Rough figures, taken from calculations and perturbed at random

According to approximate HSE06, the nearest-neighbour configuration of a single C atom replacing O and the V_O defect in HfZrO4 (space group Pc) (an ordered alloy) (remark: the host may rearrange around C_O–v_O(+8); C_O–v_O(+8) may not be converged; the host may rearrange around C_O(+6); C_O(+6) may not be converged) has an equilibrium binding energy at the host's own trapped hole's level of -0.39 eV.